The following values are all machine-learning estimates of the named functional's results, rather than calculations or measurements. Some random noise has been added.

Within ML-predicted hybrid DFT (HSE06), the interstitial detachment energy (cost of moving the added interstitial far from the cluster, all species neutral) for an extra Au atom between lattice sites trapped by the vacancy-dopant cluster Be2V in Si-I comes to 4.85 eV.
Within the ML-predicted DFT (r2SCAN) approximation, the solute segregation energy (energy with the dopant at its preferred interface site less that with it in the semiconductor) for Zn on Si (001) with N on a host lattice site at the interface (remark: an idealized interface) takes the value about -2.2 eV.
Property: incremental interstitial binding energy; system: a dopant-vacancy complex of composition In2V in diamond-cubic Ge (Fd-3m) with an interstitial H atom attached (remark: all defects neutral); ML-predicted hybrid DFT (HSE06) value: about 1.8 eV.
Result for substitutional molybdenum next to substitutional tungsten (MoGe–WGe) in Ge, ML-predicted hybrid DFT (HSE06) level, binding energy (positive if they attract) (between neutral defects): about 1.17 eV.
We report the ML-predicted hybrid DFT (HSE06) binding energy of the complex for neutral defects (energy released on pairing) for S on Si's site next to Sb on Si's site in zinc-blende SiGe (F-43m, an ordered alloy) as 0.3 eV.
With exchange and correlation described by ML-predicted r2SCAN+rVV10, the work of separation (relaxed separated slabs minus the joined interface, per unit area, with the impurity on its preferred side) for the Pt (111)/rutile-type GeO2 (101) boundary decorated with a sheet density of 1.2e15 Zr atoms per cm² (remark: this method failed a lab check: a work of adhesion's change between two substrates) is 5.61 J/m².
The ML-predicted DFT (r2SCAN) value of the segregation energy (energy change on moving the dopant from inside the semiconductor to its most stable interface site) for the P_Si substitutional defect at an interface site in the Sr5Ge3/Si (110) stack (remark: an idealized interface) is -1.7 eV.
